Approximate values from a learned model for possibly hypothetical materials (not first-principles results):

Calculations on Sm8Co17B3Te3Rh17 [P3m1] with ML-DFT (r2SCAN) yield a Drude plasma frequency of 1.93 eV.
Calculations on orthorhombic Rh2Fe [Pnma] with ML-r2SCAN, from the Fermi surface yield an average plasma frequency of 3.25 eV.